These calculated values have been blurred a little, so none is exact.

Going by approximate r2SCAN+rVV10, the work of separation for trigonal InSiTe<sub>3</sub> (0001) grown on hexagonal MoTe<sub>2</sub> (0001) should be 0.03 J m-2.
Checked the approximate DFT-r2SCAN interfacial segregation energy relative to bulk Si<sub>0.25</sub>Ge<sub>0.75</sub> for the Ge/Si<sub>0.25</sub>Ge<sub>0.75</sub>(001) heterojunction with an interfacial Ge or Si atom replaced by Pb (2D concentration of 0.79×10¹⁴ atoms per cm²) (remark: the alloy is an ordered stand-in) and got about -0.02 eV.
Approximate DFT-HSE06 (2+/3+) level's depth below the conduction band minimum for a nearest-neighbor N<sub>O</sub>–N<sub>O</sub> pair in rhombohedral perovskite LaAlO<sub>3</sub>: about 3.44 eV.
For the hole barrier from In<sub>0.0625</sub>Al<sub>0.625</sub>Ga<sub>0.3125</sub>N into GaN for the junction between In<sub>0.0625</sub>Al<sub>0.625</sub>Ga<sub>0.3125</sub>N and GaN, pseudomorphic on GaN(0001) (remark: this method failed a lab check: barrier for holes), the approximate HSE06 with spin–orbit coupling value is -0.29 eV.
Based on approximate r2SCAN (VASP, relaxed), the segregation energy relative to the bulk for sample 23 of silicon contacted by amorphous Ti<sub>0.50</sub>Si<sub>0.50</sub> with the Si atom at site 2 of plane 1 (adjacent to 3 Ti and 3 Si) replaced by Sn is estimated at about 0.02 eV.
In this work, the p-type Schottky barrier height for the NiSi/Si (001) contact, with Sc segregation (remark: this method failed its lab check) at the approximate r2SCAN with HSE06 band edges level is about 0.4 eV.
Applied to rhombohedral Ca<sub>2</sub>AsI (0001) grown on monoclinic CaGa<sub>4</sub>O<sub>7</sub> (20-1), approximate r2SCAN+rVV10 gives the work of separation as about 0.17 J m-2.
In the case of a bilayer with SnS<sub>2</sub> on top of In2Se3-oct, the electron barrier from In<sub>2</sub>Se<sub>3</sub>-oct into SnS<sub>2</sub> from approximate r2SCAN+rVV10 with HSE06 band edges is about 0.0 eV.
With the approximate DFT-HSE06 functional, the (2-/1-) level relative to the valence band maximum for a nearest-neighbor Vac<sub>W</sub>–Vac<sub>W</sub> pair in 2H-WS<sub>2</sub> (P6<sub>3</sub>/mmc) (remark: v_W–v_W(-2) may not be converged; the host may rearrange around v_W–v_W(-1)) works out to about 1.07 eV.
When a nearest-neighbor Cd<sub>Ga</sub>–Ge<sub>Ga</sub> pair in GaN is treated with approximate DFT-HSE06, the binding energy (energy cost of separating the pair) for neutral pair from neutral constituents is 3.18 eV.
For a nearest-neighbor B<sub>N</sub>–H<sub>i</sub> pair in hexagonal BN, the binding energy (energy cost of separating the pair) for neutral pair from neutral constituents expected from approximate DFT-HSE06 is about 3.20 eV.
The approximate DFT-r2SCAN prediction for the 3D migration barrier of diffusion of the F<sub>O</sub>-Vac<sub>O</sub> complex in ZrSiO<sub>4</sub> (I4<sub>1</sub>/amd, zircon-type, singly positive) (remark: At the highest saddle the closed shell isn't the lowest electronic state) is about 4.2 eV.
Method: approximate r2SCAN+rVV10; property: work of separation; structure: hexagonal Ta<sub>3</sub>AlC<sub>2</sub> (0001) grown on cubic GaN (111)A (remark: this method failed a lab check: work of separation); value: about 4.65 J m-2.
Based on approximate DFT-HSE06, the impurity energy at the interface relative to the Si interior for Si<sub>0.5</sub>Ge<sub>0.5</sub> on (110) Si with Mg substitution for either Ge or Si at the interface (2D concentration of 1.19×10¹⁴ atoms per cm²) (remark: another sort of site lies lower; the alloy is an ordered stand-in) is estimated at -0.5 eV.
For the electron barrier from MgAl<sub>2</sub>O<sub>4</sub> into SiSe<sub>2</sub> of an orthorhombic SiSe<sub>2</sub> (110)/cubic MgAl<sub>2</sub>O<sub>4</sub> (100) junction, approximate r2SCAN+rVV10 with HSE06 band edges yields about -2.14 eV.
Density functional theory with approximate DFT-r2SCAN puts the 3D migration barrier for diffusion of the Zn<sub>Rh</sub>-Vac<sub>Rh</sub> complex in Rh at 1.68 eV.
The short answer is that the approximate DFT-HSE06 (0/1+) level relative to the valence band maximum for a nearest-neighbor N<sub>O</sub>–Sb<sub>Sn</sub> pair in rutile SnO<sub>2</sub> is 1.98 eV.
According to approximate LDA (Quantum ESPRESSO, on a learned potential's structure), the ΔE<sub>seg</sub> per defect for a Σ13(320) iridium grain boundary with chlorine replacing the host atom at the large-volume site equals about -2.93 eV.
